Formula; Space group; System; Theory; Remark; Result
tetragonal Sm₂O₂Te(101)/cubic InSb(110); -; -; ML-r²SCAN+rVV10; this method failed a lab check; work of separation 0.5 J/m²
TlTi on amorphous SiO2; -; -; ML-r2SCAN; a learned potential made the glass; unrelaxed work of separation 0.3 J/m²
Ir; Fm-3m; dilute Mg solute; ML-r2SCAN; -; heat of solution from its element -0.8 eV
interface of Ba₀.₅Sr₀.₅HfO₃ with LaScO₃, pseudomorphic on NdScO₃(001); -; -; an ML model of a dielectric-dependent hybrid + spin-orbit coupling; this method failed a lab check; electron barrier from the first layer into the second 0.7 eV
Pt(100) contact to 1L BiOI; -; -; ML-r²SCAN+rVV10 with HSE06 band edges; this method failed a lab check; electron barrier -0.2 eV
Nb₂NiO₆; C2/m; -; ML-r²SCAN+U; -; bulk modulus 152 GPa
TlCr5S8; C2/m; -; ML-revTPSS; -; formation energy -0.7 eV/atom
YTa(AsO4)2(SeO4); Cc; -; ML-r2SCAN; -; electronic permittivity 3.0